Rough figures, taken from calculations and perturbed at random

At the approximate HSE06 level, a pair made of substitutional S on the O site and substitutional In on the Hf site in m-HfO₂ (remark: a level of In_Hf–S_O may be missing) shows a pairing energy for neutral defects (> 0 is attractive) of 1.98 eV.
According to approximate HSE06, a pair made of substitutional Y on the Zr site and substitutional Hf on the Zr site in monoclinic ZrO₂ (P2₁/c) (remark: the host may rearrange around Y_Zr(+1)) has a pairing energy for Hf_Zr[0] + Y_Zr[+] → (Hf_Zr–Y_Zr)[+] (> 0 is attractive) of -0.35 eV.
According to approximate HSE06, a pair made of substitutional Si on the Al site and substitutional Hf on the Al site in rhombohedral perovskite AlLaO₃ has a pairing energy for neutral defects (> 0 is attractive) of 0.59 eV.
At the approximate HSE06 level, a pair made of a Ga monovacancy and substitutional Hf on the In site in ZnGaInO₄ (P2/m) (ordered alloy) (remark: Hf_In–v_Ga(+2) can rearrange into a lower defect; the host may rearrange around Hf_In–v_Ga(+2); Hf_In–v_Ga can rearrange into a lower defect; the host may rearrange around v_Ga(0); v_Ga can rearrange into a lower defect) shows a pairing energy for Hf_In[+] + V_Ga[0] + h⁺ → (Hf_In–V_Ga)[2+] (> 0 is attractive) of 0.89 eV.
At the approximate HSE06 level, a pair made of substitutional Zr on the Ga site and substitutional C on the O site in beta-Ga₂O₃ shows a pairing energy for C_O[2-] + Zr_Ga[+] → (C_O–Zr_Ga)[-] (> 0 is attractive) of 0.82 eV.
According to approximate HSE06, a pair made of F at an interstitial site and F at an interstitial site in bixbyite In₂O₃ (remark: F_i–F_i can rearrange into a lower defect; F_i can rearrange into a lower defect) has a pairing energy for Fᵢ[-] + Fᵢ[-] → (Fᵢ–Fᵢ)[2-] (> 0 is attractive) of 0.01 eV.
According to approximate HSE06, a pair made of a Hf monovacancy and substitutional Ti on the Hf site in HfSiO₄ (I4₁/amd) (remark: Ti_Hf–v_Hf(-5) may not be converged; v_Hf(-4) may not be converged) has a pairing energy for Ti_Hf[-] + V_Hf[4-] → (Ti_Hf–V_Hf)[5-] (> 0 is attractive) of -1.18 eV.
According to approximate HSE06, a pair made of substitutional Ga on the Si site and substitutional C on the O site in quartz (SiO₂) (P3₂21) (remark: C_O–Ga_Si(+1) has rearranged away from the named sites; C_O–Ga_Si can rearrange into a lower defect) has a pairing energy for C_O[2+] + Ga_Si[-] → (C_O–Ga_Si)[+] (> 0 is attractive) of 4.66 eV.
According to approximate HSE06, a pair made of an As monovacancy and substitutional N on the As site in cubic GaAs (remark: N_As–v_As can rearrange into a lower defect; v_As can rearrange into a lower defect) has a pairing energy for neutral defects (> 0 is attractive) of 0.29 eV.
According to approximate HSE06, a pair made of a Ga monovacancy and substitutional Al on the Ga site in wurtzite GaN has a pairing energy for Al_Ga[0] + V_Ga[2-] → (Al_Ga–V_Ga)[2-] (> 0 is attractive) of 0.1 eV.
At the approximate HSE06 level, a pair made of substitutional Ti on the Si site and substitutional Mg on the Si site in 4H-SiC (P6₃mc) shows a pairing energy for Mg_Si[0] + Ti_Si[0] → (Mg_Si–Ti_Si)[0] (> 0 is attractive) of 0.17 eV.
At the approximate HSE06 level, a vacancy of Si next to interstitial F in diamond cubic Si (Fd-3m) shows a pairing energy for V_Si[-] + Fᵢ[+] → (V_Si–Fᵢ)[0] (> 0 is attractive) of 2.61 eV.
At the approximate HSE06 level, S on As's site next to a vacancy of Ga in CuAu-I ordered InGaAs2 (P-4m2) (an ordered alloy) (remark: v_Ga can rearrange into a lower defect) shows a pairing energy for S_As[+] + V_Ga[3-] → (S_As–V_Ga)[2-] (> 0 is attractive) of 1.54 eV.
At the approximate HSE06 level, a pair made of substitutional C on the Si site and substitutional Al on the Si site in β-Si₃N₄ (remark: C_Si(-4) can rearrange into a lower defect; some electrons of C_Si(-4) may be the host's own; C_Si(-4) may not be converged) shows a pairing energy for Fermi energy at the conduction band edge (> 0 is attractive) of -1.25 eV.
At the approximate HSE06 level, a pair made of a N self-interstitial and substitutional Ge on the Al site in wurtzite AlN (P6₃mc) shows a pairing energy for Ge_Al[+] + Nᵢ[+] → (Ge_Al–Nᵢ)[2+] (> 0 is attractive) of -0.72 eV.
According to approximate HSE06, a pair made of a substitutional P dopant and a substitutional N dopant in diamond-cubic Ge (Fd-3m) has a pairing energy for N_Ge[-] + P_Ge[+] → (N_Ge–P_Ge)[0] (> 0 is attractive) of 1.12 eV.
At the approximate HSE06 level, a pair made of an O self-interstitial and substitutional Si on the Hf site in ordered Hf₀.₅Zr₀.₅O₂ (Pc) (ordered alloy) shows a pairing energy for neutral defects (> 0 is attractive) of 1.11 eV.
At the approximate HSE06 level, a pair made of substitutional Be on the B site and substitutional Be on the B site in cubic BAs shows a pairing energy for neutral defects (> 0 is attractive) of 0.19 eV.
At the approximate HSE06 level, a pair made of substitutional Na on the Sn site and substitutional F on the O site in romarchite (SnO) shows a pairing energy for Fermi energy at the valence band edge (> 0 is attractive) of 0.17 eV.
According to approximate HSE06, a pair made of an O self-interstitial and substitutional Ge on the Y site in cubic Y₂O₃ has a pairing energy for Ge_Y[+] + Oᵢ[+] → (Ge_Y–Oᵢ)[2+] (> 0 is attractive) of 0.46 eV.
According to approximate HSE06, a pair made of substitutional N on the O site and substitutional Mg on the Al site in alpha-Al₂O₃ has a pairing energy for Mg_Al[-] + N_O[+] → (Mg_Al–N_O)[0] (> 0 is attractive) of 0.83 eV.
According to approximate HSE06, a pair made of substitutional N on the O site and substitutional Al on the Mg site in MgO (Fm-3m) (remark: Al_Mg–N_O(+4) may not be converged; N_O(+4) may not be converged) has a pairing energy for Fermi energy at the valence band edge (> 0 is attractive) of -0.82 eV.
At the approximate HSE06 level, N on S's site next to O on S's site in 2H-MoS2 (P63/mmc) shows a pairing energy for Fermi energy at mid-gap (> 0 is attractive) of 0.25 eV.
According to approximate HSE06, P on Si's site next to Sn on Ge's site in zinc-blende SiGe (F-43m) (an ordered alloy) (remark: P_Si–Sn_Ge(+1) can rearrange into a lower defect; P_Si(+1) can rearrange into a lower defect; Sn_Ge(0) can rearrange into a lower defect) has a pairing energy for P_Si[+] + Sn_Ge[0] → (P_Si–Sn_Ge)[+] (> 0 is attractive) of 0.24 eV.